Surrogate-model predictions

formula  space group  case  method  remark  thermodynamic 0/-1 level above the valence band [eV]
BN  F-43m  complex of a Ge atom occupying a B site and Re at a B site  ML-HSE06  shallow levels aren't counted  5.04